Estimated by a model fitted to DFT

With surrogate HSE06, we obtain for a single Sn atom replacing B and W occupying one B site on neighbouring sites in zinc-blende BN (remark: shallow levels aren't counted) a ε(+1/0) above the valence band maximum of 4.1 eV.

Calculations on a complex of Mg in place of one Si atom and Si at a C site in 4H-SiC with estimated HSE06 (remark: shallow levels aren't counted) yield a ε(+5/+3) − E_V of 0.1 eV.

With surrogate HSE06, we obtain for interstitial F next to interstitial Li in diamond cubic Si (remark: shallow levels aren't counted) a thermodynamic charge transition level (+2/0) from the valence band of 0.29 eV.

With ML-HSE06, we obtain for a single Ba atom replacing Ga as a nearest neighbour of the Be-on-Ga substitution in wurtzite GaN (space group P63mc) a binding energy for E_F pinned at mid-gap of 0.36 eV.

With ML-estimated r2SCAN, we obtain for mobile interstitial Cd [0] in LiTaO3 (rhombohedral) a kinetic barrier to long-range diffusion of 0.92 eV.

With estimated HSE06, we obtain for Zr replacing a Hf atom beside B in place of one Hf atom in monoclinic HfO2 (remark: shallow levels aren't counted) a E_C − ε(+2/+1) of 5.37 eV.

With ML-estimated HSE06, we obtain for Fe on Al's site next to interstitial Li in α-Al2O3 a neutral-state association energy of 4.64 eV.

Calculations on a nearest-neighbor pair of Mg in place of one Ti atom and substitutional C on the Ti sublattice in tetragonal SrTiO3 with surrogate HSE06 yield a binding energy of the complex formed via C_Ti(0) + Mg_Ti(-2) → C_Ti–Mg_Ti(-2) of 0.19 eV.